Estimated by a model fitted to DFT

a film of Hf₅Te₄ (100) (I4/m) on Na₂S (110) (Fm3̄m) was studied in ML-estimated r2SCAN+rVV10 (remark: this method failed a lab check: work of separation), where its work of separation per unit area equals 0.31 J/m^2.

a film of TaTe₂ (201̄) (C2/m) on SnO₂ (100) (P4₂/mnm) was studied in ML-estimated r2SCAN+rVV10 (remark: this method failed a lab check: work of separation), where its work of separation per unit area equals 0.36 J/m^2.

Within ML-estimated r2SCAN+rVV10, a film of Y₂BiO₂ (103) (I4/mmm) on GeTe (112̄0) (R3m) (remark: this method failed a lab check: work of separation) is found to have a work of separation per unit area of 0.8 J/m^2.

Within ML-estimated r2SCAN+rVV10, a film of SiTe₂ (0001) (P3̄m1) on DyH₂ (111) (Fm3̄m) is found to have a work of separation per unit area of 1.58 J/m^2.

a film of Co (100) (Fm3̄m) on CaBr₂ (010) (Pnnm) was studied in ML-estimated r2SCAN+rVV10 (remark: this method failed a lab check: work of separation), where its work of separation per unit area equals 0.64 J/m^2.

P42/mnm RuO2(110) on Pm-3m K3AuO(110) was studied in ML-estimated r2SCAN+rVV10 (remark: this method failed a lab check: work of separation), where its work of separation per unit area equals 0.92 J/m^2.

a film of TbZn (100) (Pm3̄m) on W₅Si₃ (100) (I4/mcm) was studied in ML-estimated r2SCAN+rVV10, where its work of separation per unit area equals 3.74 J/m^2.

Within ML-estimated r2SCAN+rVV10, a film of ScAs (100) (Fm3̄m) on Sb₂S₃ (101) (Pnma) (remark: this method failed a lab check: work of separation) is found to have a work of separation per unit area of 0.96 J/m^2.

Within ML-estimated r2SCAN+rVV10, a film of ScAl₃ (100) (Pm3̄m) on YPt₃ (111) (Pm3̄m) is found to have a work of separation per unit area of 3.68 J/m^2.

Pnma ZrGe(110) on Pna21 CdP2(100) was studied in ML-estimated r2SCAN+rVV10 (remark: this method failed a lab check: work of separation), where its work of separation per unit area equals 1.3 J/m^2.

Within ML-estimated r2SCAN+rVV10, a film of Nd₂O₂S (0001) (P3̄m1) on ZnWO₄ (110) (P2/c) is found to have a work of separation per unit area of 1.19 J/m^2.

Within ML-estimated r2SCAN+rVV10, C2/c Ba2ZnO3(001) on I-42d MgGeP2(001) is found to have a work of separation per unit area of 1.44 J/m^2.

Within ML-estimated r2SCAN+rVV10, a film of TaNi₃ (010) (Pmmn) on W₂C (010) (Pbcn) is found to have a work of separation per unit area of 5.27 J/m^2.

Nb(110) on TaN-ended TaN(11−21) (ε-TaN structure) was studied in ML-estimated r2SCAN+rVV10 (remark: this method has passed no lab check, and failed one on pairs that react), where its interface separation energy equals 3.94 J/m^2.

the Ir (001)/fluorite-structured PbF₂ (111) interface was studied in ML-estimated r2SCAN+rVV10 (remark: this method failed a lab check: a work of adhesion's change between two substrates), where its interface separation energy equals 1.03 J/m^2.

a film of Nb₂GaC (0001) (P6₃/mmc) on Zr₅Te₄ (100) (I4/m) was studied in ML-estimated r2SCAN+rVV10, where its work of separation per unit area equals 1.96 J/m^2.

Cmcm NiB(110) on I4/mmm Pt2Si(112) was studied in ML-estimated r2SCAN+rVV10, where its work of separation per unit area equals 3.05 J/m^2.

Within ML-estimated r2SCAN+rVV10, a film of Ru₇B₃ (101̄0) (P6₃mc) on Fe (110) (Im3̄m) is found to have a work of separation per unit area of 4.74 J/m^2.

Within ML-estimated r2SCAN+rVV10, a film of SrZn₂P₂ (0001) (P3̄m1) on MgBe₂N₂ (0001) (P3̄m1) is found to have a work of separation per unit area of 0.61 J/m^2.

the V (110)/rutile-structured IrO₂ (100) interface was studied in ML-estimated r2SCAN+rVV10 (remark: this method has passed no lab check, and failed one on pairs that react), where its interface separation energy equals 5.95 J/m^2.

Within ML-estimated r2SCAN+rVV10, a film of YMg (110) (Pm3̄m) on Ni (100) (Fm3̄m) is found to have a work of separation per unit area of 3.61 J/m^2.

Within ML-estimated r2SCAN+rVV10, a film of Rh (111) (Fm3̄m) on TaGe₂ (101̄1) (P6₂22) is found to have a work of separation per unit area of 4.14 J/m^2.

Within ML-estimated r2SCAN+rVV10, Cmcm CaTi2O4(010) on Fm-3m HfN(100) is found to have a work of separation per unit area of 2.63 J/m^2.

a film of CaSnO₃ (101̄4) (R3̄) on ZrSe₂ (0001) (P3̄m1) was studied in ML-estimated r2SCAN+rVV10, where its work of separation per unit area equals 0.45 J/m^2.

a film of BaAg₅ (112̄1) (P6/mmm) on InTe (110) (Fm3̄m) was studied in ML-estimated r2SCAN+rVV10, where its work of separation per unit area equals 1.25 J/m^2.

a film of Bi₂Ru₂O₇ (111) (Fd3̄m) on FeNi (100) (P4/mmm) was studied in ML-estimated r2SCAN+rVV10, where its work of separation per unit area equals 3.08 J/m^2.

Within ML-estimated r2SCAN+rVV10, a film of LaS (100) (Fm3̄m) on KCuO₂ (010) (Cmcm) (remark: this method failed a lab check: work of separation) is found to have a work of separation per unit area of 2.69 J/m^2.

Within ML-estimated r2SCAN+rVV10, the Zn (0001)/VSi-ended A15-structured V₃Si (001) interface (remark: this method has passed no lab check, and failed one on pairs that react) is found to have an interface separation energy of 2.75 J/m^2.

Within ML-estimated r2SCAN+rVV10, Fm-3m Rh(110) on P63/mmc Na3Sb(0001) (remark: this method failed a lab check: work of separation) is found to have a work of separation per unit area of 1.59 J/m^2.

a film of MgCu₂ (110) (Fd3̄m) on Nb₃Si₂ (110) (P4/mbm) was studied in ML-estimated r2SCAN+rVV10, where its work of separation per unit area equals 3.74 J/m^2.

the Rh (001)/ilmenite-structured ZnTiO₃ (0001) interface was studied in ML-estimated r2SCAN+rVV10 (remark: this method failed a lab check: a work of adhesion's change between two substrates), where its interface separation energy equals 1.56 J/m^2.

Within ML-estimated r2SCAN+rVV10, the Ga (010)/M′-fergusonite-structured YTaO₄ (1̄11) interface (remark: this method failed a lab check: a work of adhesion's change between two substrates) is found to have an interface separation energy of 0.62 J/m^2.